Predictions of a model fitted to DFT for known or invented materials (not simulated directly).

crystal; space group; theory; remark; result
orthorhombic SnICl; No. 59; ML-r2SCAN meta-GGA; without LO-TO splitting; highest optical phonon frequency at Γ 195 cm^-1
LaPtO2; R-3m; ML-r2SCAN+rVV10; -; estimated band gap 0.0 eV